{"formula": "MgBeBr4", "sg": "P-42c, tetragonal", "xc": "ML-r²SCAN+rVV10", "hole density of states mass [m_e]": 5.5}